This document contains no calculations or measurements, only machine-learned estimates of what each named method would give. Some random noise has been added.

The surrogate r2SCAN+rVV10 result for the relaxed separation energy per unit area of the W(110)/rock salt-type NbC(110) junction incorporating F at a coverage of 0.83 ML (remark: this method has passed no lab check, and failed one on pairs that react) is about 1.7 J/m2.
For the Ru(0001)/γ-LiAlO2-type LiAlO2(100) interface with 1.4e15 atoms/cm² of H (remark: not checked against measurements), the work of separation after relaxation at the surrogate r2SCAN level of theory is 0.1 J/m2.
Evaluating the relaxed separation energy per unit area for the interface between TiN(001) and SiC(110) (zinc blende structure) containing 6.5 atoms/nm² of Cl (remark: this method failed its lab check) with surrogate r2SCAN+rVV10 gives 0.9 J/m².
For reference, the surrogate r2SCAN relaxed work of adhesion for In(101) on C-ended W2C(110) (ζ-Fe2N structure) with a sheet density of 7.5e14 B atoms per cm² between them (remark: not checked against measurements) is 1.0 J/m2.
Based on surrogate r2SCAN+rVV10, the interfacial work of separation for Ca(001)/rhenium diboride-type ReB2(11-20) with C at a dose of 1.2e15 cm^-2 between film and substrate (remark: this method has passed no lab check, and failed one on pairs that react) is estimated at 2.4 J/m².
Within the surrogate r2SCAN+rVV10 approximation, the relaxed work of adhesion for TiN(001) on β-YF3-type YF3(010) with Mg at 0.58 monolayer coverage trapped beneath the film (remark: this method failed a lab check: a work of adhesion's change between two substrates) takes the value 0.4 J/m2.
This section concerns scheelite-type BaWO4(001) coated with Rh(001), with 14.3 atoms/nm² of C at the boundary (remark: not checked against measurements), whose interfacial work of separation in surrogate r2SCAN is 0.1 J/m2.
For the work of separation after relaxation for Ag(001) in contact with anti-anatase-type Mo2N(001) across an interface containing B at a coverage of 1/4 ML (remark: not checked against measurements), the surrogate r2SCAN value is 1.3 J/m2.
If surrogate r2SCAN is used for Sn(100)/CoSi2(111) (fluorite structure) with a sheet density of 9.0e14 F atoms per cm² between film and substrate (remark: not checked against measurements), the resulting relaxed work of separation (impurity left on the energetically preferred surface) is 0.0 J/m².
In the case of the Sn(100)/FeB-type HfSi(210) junction incorporating Mn impurities at 6.6e14 cm⁻² (remark: not checked against measurements), the relaxed work of separation (cost per unit area of detaching the film, with the impurity on the more favourable face) from surrogate r2SCAN is 2.3 J/m².
